# Approximate values from a learned model for possibly hypothetical materials

ML-r²SCAN+U and HSE06 run on Sn5W3O20 [P1] finished: total (electronic + ionic) dielectric constant = 17.2
ML-r²SCAN+U, with HSE06's ε∞ run on Mn3V2Si2O13 [Cc] finished: total (electronic + ionic) dielectric constant = 12.4
ML-r2SCAN run on SrSe2O5 [P-1] finished: total (electronic + ionic) dielectric constant = 8.0
ML-r2SCAN run on Ac2RuO6 [P21/c] finished: total (electronic + ionic) dielectric constant = 20.7
ML-r²SCAN, with PBEsol+U's ε∞ run on Tl2MnCaTe4 [I-42m] finished: total (electronic + ionic) dielectric constant = 26.9
ML-r2SCAN run on RaV2O4 [I41/a] finished: total (electronic + ionic) dielectric constant = 15.5
ML-HSE06 run on LaVO4 [I41/amd] finished: total (electronic + ionic) dielectric constant = 11.8
ML-HSE06 run on Zr3PoNb4O12N4 [P1] finished: total (electronic + ionic) dielectric constant = 30.8
ML-r²SCAN and HSE06 run on CaSiO3 [Cmcm] finished: total (electronic + ionic) dielectric constant = 13.8
ML-r2SCAN run on BaAg2SiO4 [I222] finished: total (electronic + ionic) dielectric constant = 11.5
ML-r²SCANh run on weberite (Na2MgAlF7) finished: total (electronic + ionic) dielectric constant = 6.8
ML-r2SCAN run on CrO3 [Ama2] finished: total (electronic + ionic) dielectric constant = 6.31
ML-r2SCAN run on ErAl3(GdO3)4 [R32] finished: total (electronic + ionic) dielectric constant = 24.4
ML-r²SCAN+U and HSE06 run on Y3TiNbO8 [P-1] finished: total (electronic + ionic) dielectric constant = 19.3
ML-r2SCAN run on Fe6MoO12 [R-3] finished: total (electronic + ionic) dielectric constant = 53.6
ML-r2SCAN run on Al5BO5 [R3] finished: total (electronic + ionic) dielectric constant = 6.8
ML-r²SCAN+U and HSE06 run on Ca2AlF6 [P63mc] finished: total (electronic + ionic) dielectric constant = 8.5
ML-r2SCAN run on Ag2HgGeS4 [P-4] finished: total (electronic + ionic) dielectric constant = 13.6
ML-r²SCAN+rVV10 run on NaSiO(OH)3 [R-3] finished: total (electronic + ionic) dielectric constant = 5.17
ML-r²SCANh run on Cs2K2ZnIn2As4 [P1] finished: total (electronic + ionic) dielectric constant = 12.5
ML-r2SCAN run on CdF2 [Pbcn] finished: total (electronic + ionic) dielectric constant = 7.4
ML-r²SCAN+U and HSE06 run on MnHf(AsO4)2 [I-4m2] finished: total (electronic + ionic) dielectric constant = 11.9
ML-r²SCAN and r²SCAN+rVV10 run on Zn2TeSe [R3m] finished: total (electronic + ionic) dielectric constant = 10.1
ML-r²SCAN and r²SCAN+rVV10 run on Li6TaNbS8 [P-4m2] finished: total (electronic + ionic) dielectric constant = 4.64
ML-r2SCAN run on LiZn2InAgF9 [C2/m] finished: total (electronic + ionic) dielectric constant = 7.5
ML-HSEsol run on BaSrMnTe3 [Pnma] finished: total (electronic + ionic) dielectric constant = 11.8
ML-r2SCAN run on BaScAgS3 [Cmcm] finished: total (electronic + ionic) dielectric constant = 21.4
ML-r²SCAN+U and HSE06 run on SrSF7 [P21] finished: total (electronic + ionic) dielectric constant = 7.1
ML-r²SCAN+U and HSE06 run on BaSr2Mn2Ge4O14 [C2] finished: total (electronic + ionic) dielectric constant = 9.9
ML-r²SCAN and r²SCAN+rVV10 run on NaCuSnTeSe [Pnma] finished: total (electronic + ionic) dielectric constant = 41.0
ML-r2SCAN run on CaY2O4 [Fd-3m] finished: total (electronic + ionic) dielectric constant = 12.9
ML-r2SCAN run on Cu2ZnGeTe3S [P1] finished: total (electronic + ionic) dielectric constant = 15.6